* orthorhombic calcium magnesium oxide (Ca2Mg3O5) (Cmmm), at 300 K: ML-r2SCAN isotopically pure lattice thermal conductivity 9.3 W/(m K)
* HfZr2Sn6F24 (C2/m), (20-1) surface, from the bulk band edges: ML-HSE06 ionization potential 7.51 eV